Approximate values from a learned model for known or invented materials

[ML-HSE06] HgAg2Cl4 [I-4, tetragonal], (110)-oriented surface, from the bulk band edges: VBM depth below vacuum = 7.59 eV
[ML-r2SCAN+rVV10] BiGaAl2Se6 [R-3m], (10-10) surface, from the bulk band edges: VBM depth below vacuum = 5.72 eV
[ML-r2SCAN+rVV10] Li2Cs2TeSe [P4mm, tetragonal], (100)-oriented surface, from the bulk band edges: VBM depth below vacuum = 3.66 eV
[ML-r2SCAN] Mo2ZnCaO8 [R32, rhombohedral], (11-26)-oriented surface, from the bulk band edges: VBM depth below vacuum = 8.23 eV
[ML-r2SCAN] FeK4Te3 [Pnma, orthorhombic], (101)-oriented surface, from the bulk band edges: VBM depth below vacuum = 3.01 eV
[ML-HSE06] Cu2In2Cr4Se5S5 [P-1, triclinic], (101)-oriented surface, from the bulk band edges: VBM depth below vacuum = 5.72 eV
[ML-r2SCAN] PtCo3O6 [P2/m, monoclinic], (111)-oriented surface, from the bulk band edges: VBM depth below vacuum = 5.96 eV
[ML-HSE06] CrO5Se [P-1, triclinic], (101)-oriented surface, from the bulk band edges: VBM depth below vacuum = 8.57 eV
[ML-r2SCAN] Sn5O10V2 [P-1, triclinic], (110)-oriented surface, from the bulk band edges: VBM depth below vacuum = 5.25 eV
[ML-r2SCAN] silver metagermanate [P212121, orthorhombic], (011)-oriented surface, from the bulk band edges: VBM depth below vacuum = 5.51 eV
[ML-HSE06] AlGaLaN3 [Cc, monoclinic], (13-1)-oriented surface, from the bulk band edges: VBM depth below vacuum = 4.78 eV
[ML-HSE06] ZrCo3O5 [Cm, monoclinic], (201)-oriented surface, from the bulk band edges: VBM depth below vacuum = 5.90 eV
[ML-HSE06] SnAgLa9Ge3Se14O7 [P-1, triclinic], (011)-oriented surface, from the bulk band edges: VBM depth below vacuum = 5.22 eV
[ML-HSE06] gallium(III) fluoride [Cmcm, orthorhombic], (010)-oriented surface, from the bulk band edges: VBM depth below vacuum = 12.06 eV
[ML-r2SCAN+rVV10] Ru6H8CdI2N4 [C2/c, monoclinic], (001)-oriented surface, from the bulk band edges: VBM depth below vacuum = 4.27 eV
[ML-HSE06] Sn3Zn3Te2Se4 [R-3m, rhombohedral], (0001)-oriented surface, from the bulk band edges: VBM depth below vacuum = 4.66 eV
[ML-HSE06] Ga3CuP2Se2 [P-4m2, tetragonal], (110)-oriented surface, from the bulk band edges: VBM depth below vacuum = 5.43 eV
[ML-HSE06] InKS2 [Pna21, orthorhombic], (110)-oriented surface, from the bulk band edges: VBM depth below vacuum = 5.75 eV
[ML-r2SCAN+rVV10] sulfurous anhydride [C2/c, monoclinic], (100)-oriented surface, from the bulk band edges: VBM depth below vacuum = 7.44 eV
[ML-HSE06] Rb3K2PuO6 [C2/m], (11-1) surface, from the bulk band edges: VBM depth below vacuum = 4.06 eV
[ML-HSE06] BeCO2 [I-42d, tetragonal], (310)-oriented surface, from the bulk band edges: VBM depth below vacuum = 8.06 eV
[ML-r2SCAN] AlCoO3 [R-3, rhombohedral], (0001)-oriented surface, from the bulk band edges: VBM depth below vacuum = 6.17 eV
[ML-r2SCAN] CuYRaTe3 [Cmcm, orthorhombic], (130)-oriented surface, from the bulk band edges: VBM depth below vacuum = 3.97 eV
[ML-HSE06] W6Fe3Mn12NiNaO36 [P1, triclinic], (11-1)-oriented surface, from the bulk band edges: VBM depth below vacuum = 5.49 eV
[ML-r2SCAN] Sc3Si6N11 [P4bm, tetragonal], (210)-oriented surface, from the bulk band edges: VBM depth below vacuum = 5.31 eV
[ML-HSE06] Nb3VO6 [R-3, rhombohedral], (10-11)-oriented surface, from the bulk band edges: VBM depth below vacuum = 4.34 eV
[ML-HSE06] Cs4B9S9 [P-1, triclinic], (100)-oriented surface, from the bulk band edges: VBM depth below vacuum = 5.23 eV
[ML-HSE06] caesium auride oxide [P63/mmc, hexagonal], (11-28)-oriented surface, from the bulk band edges: VBM depth below vacuum = 3.01 eV
[ML-HSE06] CrYLa2Te6 [P21/c, monoclinic], (010)-oriented surface, from the bulk band edges: VBM depth below vacuum = 5.12 eV
[ML-HSE06] BaFe2Si72Mo [P-6m2], (0001) surface, from the bulk band edges: VBM depth below vacuum = 4.34 eV
[ML-HSE06] delafossite AgYbO2, (10-17)-oriented surface, from the bulk band edges: VBM depth below vacuum = 5.62 eV
[ML-HSE06] SrKF3 [Pm-3m, cubic], (100)-oriented surface, from the bulk band edges: VBM depth below vacuum = 7.81 eV